Estimates for ideal, clean interfaces

ML-predicted r²SCAN+rVV10 predicts that P42/mnm RuO2(110) on Fd-3m YNi2(100) has a separation work of 3.6 J/m2.